- C12H7Br2N [P2_1], N antisite on the C site: ML-DD-RSH-CAM (remark: further charges may be stable) donor level (0/+) above Ev 1.5 eV
- TiSn3O8 [Immm], Cl-for-O substitution: ML-HSE06 (remark: further charges may be stable) donor level (0/+) above Ev 3.1 eV